Predictions of a model fitted to DFT for known or invented materials:

ML-r²SCAN predicts that TiHf2TaO4 [P2/m] has an elastic shear modulus of 117 GPa.

ML-r²SCAN gives Al2Co3Mn [P4/mmm, tetragonal] an elastic shear modulus of 124 GPa.